Rough figures, taken from calculations and perturbed at random

approximate HSE06 gives the nearest-neighbour pair of N occupying one O site and an extra Li atom between lattice sites in baddeleyite-type HfO2 (remark: N_O–Li_i(+6) may not be converged; N_O–Li_i(+5) may not be converged) a +6/+5 charge-state transition energy above the VBM of -0.05 eV.
approximate HSE06 gives an extra, interstitial hydrogen atom paired with a hydrogen atom at an interstitial site in α-Al2O3 in R-3c a 0/-2 thermodynamic level (from VBM) of 7.28 eV.